Output of a DFT surrogate for real and hypothetical materials (not calculations)

When Ca<sub>4</sub>OF<sub>6</sub> (P2<sub>1</sub>2<sub>1</sub>2<sub>1</sub>, no. 19) is calculated with ML-DFT-r2SCAN, the largest longitudinal e is 0.09 C/m². When S11H5CuBr2F5N (P-1) is calculated with ML-r2SCAN+rVV10 shifted to the HSE06 gap, the onset of direct absorption at 1 per μm is 2.47 eV.